Estimates, from a fitted model

For each compound: ML-estimated enthalpy of formation [eV/atom]; ML-estimated incompressibility [GPa]; ML-estimated highest Raman-active frequency [cm-1]
Ta2ZrO7: -3.26 169 944
Rh4CO4: -0.68 192 1151
nickel metasilicate (NiSiO3): -2.38 141 1001
Pt8MoAl5Gd6: -1.06 123 288
FeCu3Se3: -0.26 58 246
NaSmF4 [P-6]: -4.00 73 412
PCsWO6: -2.42 59 1266
Se3N2O14: -0.44 17.9 1577
Nb4K3F23: -3.27 14.2 715
YbOs: -0.20 131 197
BiSeH: -0.10 28.9 1394
scandium(III) iodide (ScI3): -1.40 13.9 248
Pb3Lu5: -0.62 65 162
ErHfBiO5: -2.98 118 740
Li8La2Co3: -0.01 27.2 376
CsYbF4: -3.87 41.8 456
Dy2S3O12: -2.39 51 1289
KSi4Br: -0.44 38.3 505
Cd3N2: 0.25 112 470
GePt2: -0.39 198 232
SmIO: -2.99 38.2 464
Gd0.94La0.06MnO2.968: -2.99 167 640
PdBi3: -0.17 54 138
Ni3Ge2: -0.32 166 309
Pd3MgF8: -2.15 82 531
SnKI4: -0.85 11.3 174
Ag2ZrS3: -0.94 55 345
MgRu2O5: -1.62 171 727
LuHg3: -0.39 73 123
KRb2I3: -1.70 11.4 99.4
Be2Si: -0.08 105 539
antimony(V) fluoride (SbF5): -2.26 14.2 745